{"compound": "Cl-doped Ta at 800 K", "method": "ML-DFT (r2SCAN)", "free energy of segregation to grain boundaries [eV]": -1.91}
{"compound": "Sb-doped Co at 400 K", "method": "ML-DFT (r2SCAN)", "free energy of segregation to grain boundaries [eV]": -0.70}
{"compound": "Hg-doped Ag at 550 K", "method": "ML-DFT (r2SCAN)", "free energy of segregation to grain boundaries [eV]": -0.14}
{"compound": "C-doped Ru at 850 K", "method": "ML-DFT (r2SCAN)", "free energy of segregation to grain boundaries [eV]": -1.04}
{"compound": "Cl-doped Ti at 750 K", "method": "ML-DFT (r2SCAN)", "free energy of segregation to grain boundaries [eV]": -0.37}
{"compound": "Co in hcp Co at 600 K", "method": "ML-DFT (r2SCAN)", "free energy of segregation to grain boundaries [eV]": -0.10}
{"compound": "Ta-doped Ni at 450 K", "method": "ML-DFT (r2SCAN)", "free energy of segregation to grain boundaries [eV]": -0.52}
{"compound": "Mg-doped Ir at 750 K", "method": "ML-DFT (r2SCAN)", "free energy of segregation to grain boundaries [eV]": -0.39}
{"compound": "Sr-doped Pt at 450 K", "method": "ML-DFT (r2SCAN)", "free energy of segregation to grain boundaries [eV]": -1.55}
{"compound": "Cr in Pt at 400 K", "method": "ML-DFT (r2SCAN)", "free energy of segregation to grain boundaries [eV]": 0.05}
{"compound": "Te-doped Al at 500 K", "method": "ML-DFT (r2SCAN)", "free energy of segregation to grain boundaries [eV]": -1.09}
{"compound": "Se-doped Co at 550 K", "method": "ML-DFT (r2SCAN)", "free energy of segregation to grain boundaries [eV]": -0.79}
{"compound": "K-doped Ru at 400 K", "method": "ML-DFT (r2SCAN)", "free energy of segregation to grain boundaries [eV]": -1.78}
{"compound": "Br-doped Al at 400 K", "method": "ML-DFT (r2SCAN)", "free energy of segregation to grain boundaries [eV]": -1.65}
{"compound": "Fe in Co at 600 K", "method": "ML-DFT (r2SCAN)", "free energy of segregation to grain boundaries [eV]": -0.15}
{"compound": "Ge-doped Cu at 500 K", "method": "ML-DFT (r2SCAN)", "free energy of segregation to grain boundaries [eV]": -0.39}